Compound & Theory & Remark & εs \\
\hline
amorphous Nb47Si34Ge19 oxide & ML-r²SCAN & a learned potential made the glass & 9.5 \\
amorphous Y84Al10Si6 oxide & ML-r²SCAN & a learned potential made the glass & 16.8 \\
amorphous Si63Ir26P11 oxide & ML-r²SCAN & a learned potential made the glass & 5.37 \\
amorphous Si-Ca-B-O (cation ratio Si:Ca:B = 65:22:13) & ML-r²SCAN & a learned potential made the glass & 5.77 \\
amorphous Bi58Ti25La17 oxide & ML-r²SCAN & a learned potential made the glass & 26.1 \\
amorphous Ga-Sn-O (cation ratio Ga:Sn = 61:39) & ML-r²SCAN & a learned potential made the glass & 13.0 \\
amorphous Nb52Ni24P24 oxide & ML-r²SCAN & a learned potential made the glass & 14.4 \\
amorphous lanthanum-carbon-nitrogen-hydrogen (11 at.% La, 13 at.% C, 10 at.% N and 66 at.% H, 2.368 g/cc) & ML-r²SCAN & a learned potential made the glass & 12.4 \\
amorphous Nb-Zr-O (cation ratio Nb:Zr = 53:47) & ML-r²SCAN & a learned potential made the glass & 23.4 \\
amorphous W-Bi-Ga-O (cation ratio W:Bi:Ga = 47:36:17) & ML-r²SCAN & a learned potential made the glass & 14.9 \\
amorphous Si32Ge14Se54 & ML-r²SCAN & a learned potential made the glass & 9.2 \\
amorphous tin-germanium-selenium-sulfur (7 at.% Sn, 15 at.% Ge, 28 at.% Se and 50 at.% S) & ML-r²SCAN & a learned potential made the glass & 7.16 \\
amorphous La54Si43P3 oxide & ML-r²SCAN & a learned potential made the glass & 14.9 \\
amorphous Si79Mg12Ge9 oxide & ML-r²SCAN & a learned potential made the glass & 4.60 \\
amorphous Al15.3Hf14.6Si8.4O46.8N14.8 & ML-r²SCAN & a learned potential made the glass & 12.5 \\
amorphous Ba-Ti-O (cation ratio Ba:Ti = 71:29) & ML-r²SCAN & a learned potential made the glass & 16.0 \\
amorphous Zn-Zr-In-O (cation ratio Zn:Zr:In = 34:33:33) & ML-r²SCAN & a learned potential made the glass & 18.3 \\
amorphous Ge49La21Zr20Si10 oxide & ML-r²SCAN & a learned potential made the glass & 12.9 \\
amorphous aluminum-germanium-selenium (7 at.% Al, 13 at.% Ge and 80 at.% Se) & ML-r²SCAN & a learned potential made the glass & 8.3 \\
amorphous Al-Ti-Si-La-O (cation ratio Al:Ti:Si:La = 40:29:25:6) & ML-r²SCAN & a learned potential made the glass & 11.1 \\
amorphous W71B29 oxide & ML-r²SCAN & a learned potential made the glass & 9.4 \\
amorphous germanium-antimony-selenium (13 at.% Ge, 12 at.% Sb and 75 at.% Se) & ML-r²SCAN & a learned potential made the glass & 11.8 \\
amorphous Si-Zr-Bi-O (cation ratio Si:Zr:Bi = 69:17:14) & ML-r²SCAN & a learned potential made the glass & 7.11 \\
amorphous Ta32Al3.2O24.6N40.2 & ML-r²SCAN & a learned potential made the glass & 24.9 \\
amorphous Ti90Te7W3 oxide & ML-r²SCAN & a learned potential made the glass & 30.5 \\
amorphous (Lu0.55Ga0.45)2O3 & ML-r²SCAN & a learned potential made the glass & 13.7 \\
amorphous Hf81W19 oxide & ML-r²SCAN & a learned potential made the glass & 16.8 \\
amorphous Si-B-Zr-O (cation ratio Si:B:Zr = 45:37:18) & ML-r²SCAN & a learned potential made the glass & 5.53 \\
amorphous gallium-antimony-selenium (16 at.% Ga, 49 at.% Sb and 35 at.% Se) & ML-r²SCAN & a learned potential made the glass & 30.3 \\
amorphous Si34.5Li10.3O17.7N37.6 & ML-r²SCAN & a learned potential made the glass & 7.8 \\
amorphous W-doped ZrO2 (19 cation % W) & ML-r²SCAN & a learned potential made the glass & 20.8 \\
amorphous Zn-Ta-O (cation ratio Zn:Ta = 66:34) & ML-r²SCAN & a learned potential made the glass & 16.3 \\